Rough figures, taken from calculations and perturbed at random

approximate r2SCAN run on SnO2 [P42/mnm], diffusing Pt interstitials carrying total charge +2, rutile finished: kinetic barrier to long-range diffusion (along [0 0 1]) = 1.9 eV
approximate r2SCAN run on C [Fd-3m], interstitial Ar diffusion, diamond-cubic, charge 0 (remark: At the highest saddle the closed shell isn't the lowest electronic state) finished: hopping barrier for long-range diffusion (in all three dimensions) = 2.98 eV
approximate r2SCAN run on TiO2 [I41/amd], F migration by the vacancy mechanism, anatase, on O's site, paired with a vacancy of O, charge +3 (remark: The guest and the vacancy have formal charges of one sign, so they may repel, and be kept together only by the definition; The lowest form's or the saddle's largest moves, in the smaller cell and then in HSE06, add up to over 0.8 Å, so HSE06's value is less sure) finished: migration barrier (in all three dimensions) = 1.38 eV
approximate r2SCAN run on zinc-blende ZnTe, diffusing In interstitials with charge +1 (remark: The lowest form's or the saddle's largest moves, in the smaller cell and then in HSE06, add up to over 0.8 Å, so HSE06's value is less sure) finished: migration barrier (in all three dimensions) = 0.69 eV
approximate r2SCAN run on zinc-blende CdTe, Fe(i) with charge +1, unpaired electrons: 3 (remark: The search reached its limit of time before it had tried every likely hop, so a lower path is likelier than usual) finished: migration enthalpy (in all three dimensions) = 0.43 eV
approximate HSE06 run on MoS2 [P63/mmc], diffusing La interstitials [+3], bulk 2H (remark: r2SCAN's barrier changed by -0.38 eV from the smaller supercell to the larger, so it may not be converged in the cell's size) finished: migration barrier (within the (0 0 1) plane) = 1.82 eV
approximate HSE06 run on zinc-blende GaSb, vacancy-mediated Ca_Ga (V_Ga partner) carrying total charge -4 (remark: The guest and the vacancy have formal charges of one sign, so they may repel, and be kept together only by the definition) finished: diffusion barrier (in all three dimensions) = 1.59 eV
approximate r2SCAN run on ZnSe [F-43m], B_i with charge +1, zinc-blende finished: activation energy for migration (in all three dimensions) = 0.25 eV
approximate r2SCAN run on wurtzite AlN, vacancy-mediated B_Al (V_Al partner) in the -3 charge state finished: rate-limiting migration barrier (within the (0 0 1) plane) = 2.15 eV
approximate r2SCAN run on TaN [P-6m2], H migration by the interstitial mechanism, WC-type finished: energy barrier for diffusion (excluding formation) (along [0 0 1]) = 1.49 eV
approximate r2SCAN run on Y2O3 [Ia-3], interstitial potassium diffusion, bixbyite, charge +1 finished: migration barrier (in all three dimensions) = 1.65 eV
approximate r2SCAN run on W [Im-3m], Ti migration by the vacancy mechanism, bcc, on W's site, paired with a vacancy of W finished: energy barrier for diffusion (excluding formation) (in all three dimensions) = 2.09 eV
approximate HSE06 run on LiTaO3 [R3c], interstitial Cu atoms carrying total charge +1, rhombohedral finished: activation energy for migration (within the (0 0 1) plane) = 0.97 eV
approximate r2SCAN run on Si3N4 [P63/m], interstitial Cr in the +1 charge state, β-phase, unpaired electrons: 5 finished: migration barrier (along [0 0 1]) = 0.11 eV
approximate r2SCAN run on TaC [Fm-3m], F on interstitial sites, rock-salt finished: migration energy (in all three dimensions) = 0.71 eV
approximate r2SCAN run on BN [P63/mmc], +2 state of interstitial Mn, hexagonal, unpaired electrons: 5 finished: kinetic barrier to long-range diffusion (within the (0 0 1) plane) = 0.29 eV
approximate r2SCAN run on silicon, S_Si–V_Si pair in charge state 0 (remark: By r2SCAN's final energies the form with 2 unpaired electrons is 0.03 eV lower, but its own barrier failed a test; By HSE06's final energies the form with 2 unpaired electrons is 0.12 eV lower, but its own barrier failed a test) finished: kinetic barrier to long-range diffusion (in all three dimensions) = 2.05 eV
approximate r2SCAN run on InGaAs2, Li interstitial with charge +1, ordered zinc-blende finished: migration barrier (within the (0 0 1) plane) = 0.91 eV
approximate r2SCAN run on rock-salt MgO, mobile interstitial Hf in the +4 charge state (remark: 1 of the search's elastic bands or relaxations gave no result, which could hide a lower path; r2SCAN's barrier changed by +1.18 eV from the smaller supercell to the larger, so it may not be converged in the cell's size; In r2SCAN another form that isn't compact lies up to 0.4 eV below the one that the barrier counts from) finished: migration energy (in all three dimensions) = 4.2 eV
approximate HSE06 run on ZnS, Ge_i, q = +2, zinc-blende (remark: The lowest form's or the saddle's largest moves, in the smaller cell and then in HSE06, add up to over 0.8 Å, so HSE06's value is less sure) finished: rate-limiting migration barrier (in all three dimensions) = 1.08 eV
approximate r2SCAN run on Ti [P63/mmc], Ta migration by the vacancy mechanism, hcp, on Ti's site, paired with a vacancy of Ti finished: hopping barrier for long-range diffusion (in all three dimensions) = 0.59 eV
approximate HSE06 run on In2O3, interstitial La atom carrying total charge +3, bixbyite finished: energy barrier for diffusion (excluding formation) (in all three dimensions) = 2.36 eV
approximate HSE06 run on AlAs, vacancy-assisted Fe on Al sites (with V_Al) with charge -3, zinc-blende, unpaired electrons: 5 finished: migration barrier (in all three dimensions) = 2.13 eV
approximate HSE06 run on SrTiO3 [I4/mcm], interstitial Ar atom, q = 0, tetragonal finished: migration barrier (within the (1 -1 0) plane) = 0.71 eV
approximate HSE06 run on SiC [F-43m], B hopping via vacancies, 3C, on Si's site, paired with a vacancy of Si, charge 0, unpaired electrons: 1 finished: rate-limiting migration barrier (in all three dimensions) = 7.92 eV
approximate r2SCAN run on fcc Al, In_Al–V_Al pair finished: migration barrier (in all three dimensions) = 0.46 eV
approximate r2SCAN run on fluorite-type NiSi2, Ge on the Ni site paired with a Ni vacancy (remark: In r2SCAN the search met a form with two or more host atoms on other elements' sites, 3.1 eV under the path's top) finished: migration enthalpy (in all three dimensions) = 3.2 eV
approximate r2SCAN run on wurtzite ZnO, diffusing Be interstitials, q = +2 finished: long-range migration barrier (within the (0 0 1) plane) = 0.87 eV
approximate HSE06 run on WS2, He interstitial carrying total charge 0, bulk 2H finished: migration barrier (within the (0 0 1) plane) = 0.92 eV
approximate r2SCAN run on GaAs [F-43m], interstitial P diffusion, zinc-blende, charge -1 finished: energy barrier for diffusion (excluding formation) (in all three dimensions) = 0.54 eV
approximate HSE06 run on YOF, Br(i) with charge +1, rhombohedral finished: rate-limiting migration barrier (in all three dimensions) = 2.51 eV